Machine-learning estimates, not calculations

* SiC(110) [F-43m] covered by Ni2In3(0001): ML-predicted r²SCAN+rVV10 (remark: this method failed a lab check: work of separation) work of separation (WoS) 1.9 J/m^2
* RbLaSe2(10-14) covered by CaCN2(01-12): ML-predicted r²SCAN+rVV10 work of separation (WoS) 0.39 J/m^2
* AgSbF6(110) covered by LaPt2(110): ML-predicted r²SCAN+rVV10 (remark: this method failed a lab check: work of separation) work of separation (WoS) 4.04 J/m^2
* Ag3PO4(110) covered by Mo3Si(110): ML-predicted r²SCAN+rVV10 (remark: this method failed a lab check: work of separation) work of separation (WoS) 3.09 J/m^2
* Bi12SiO20(110) covered by Cr(110): ML-predicted r²SCAN+rVV10 (remark: this method failed a lab check: work of separation) work of separation (WoS) 3 J/m^2
* Cmcm HfGe2(010) on I4/mmm Ba2SnO4(001): ML-predicted r²SCAN+rVV10 (remark: this method failed a lab check: work of separation) work of separation (WoS) 0.79 J/m^2
* P-6m2 MoC(10-10) on Fm-3m RbBr(110): ML-predicted r²SCAN+rVV10 (remark: this method failed a lab check: work of separation) work of separation (WoS) 0.41 J/m^2
* PbTe(100) covered by NbPd3(101): ML-predicted r²SCAN+rVV10 (remark: this method failed a lab check: work of separation) work of separation (WoS) 2.28 J/m^2